Surrogate-model predictions

According to surrogate HSE06, aluminum in place of one gallium atom paired with nickel substituting for gallium in monoclinic Ga2O3 (remark: shallow levels aren't counted) has a 0/-1 level below the conduction band minimum of 2.65 eV.

At the ML-predicted HSE06 level, Sb substituting for Mg beside a Ga atom occupying a Mg site in rock-salt MgO (remark: shallow levels aren't counted) shows a E_C − ε(+3/+2) of 3.98 eV.

At the surrogate HSE06 level, the Cr_i-Li_i pair in ceria (CeO2) (remark: shallow levels aren't counted) shows a depth of the +2/+1 level below the CBM of 0.66 eV.

At the surrogate HSE06 level, a nearest-neighbor pair of a V_Zr vacancy and Y in place of one Zr atom in monoclinic ZrO2 (remark: shallow levels aren't counted) shows a -1/-3 thermodynamic level below the CBM of 3.07 eV.